Q: What does ML-r2SCAN meta-GGA give for Ni3B on InP(110)?
A: The specific interface energy γ<sub>i</sub> is 0.78 J/m^2.

Q: What does ML-r²SCAN+U give for a neutral O vacancy defect in Ba<sub>7</sub>YFe<sub>7</sub>CuO<sub>24</sub> [Imm2] (O-rich)?
A: The formation energy is 0.13 eV.